| crystal | theory | free energy of grain boundary segregation [eV] |
|---|---|---|
| Mg in the Ni matrix (T = 450 K) | ML-r²SCAN | -0.59 |
| Ru in the Al matrix (T = 750 K) | ML-r²SCAN | -0.48 |
| Ca in the Cu matrix (T = 800 K) | ML-r²SCAN | -1.33 |
| Rh in the Cu matrix (T = 500 K) | ML-r²SCAN | -0.13 |
| Rh in the Cu matrix (T = 650 K) | ML-r²SCAN | -0.13 |
| Ba in the Ru matrix (T = 750 K) | ML-r²SCAN | -1.90 |
| Ir in the Ti matrix (T = 600 K) | ML-r²SCAN | -0.53 |
| Ba in Al at 850 K | ML-r²SCAN | -2.20 |